ML-r2SCAN predicts that AlY3Si2 (space group Pnma, orthorhombic) has a plasma frequency of 2.02 eV.

ML-r2SCAN gives InIr2Mg2 (space group Immm, orthorhombic) a phonon-limited resistivity at 300 K of 13.6 μΩ cm.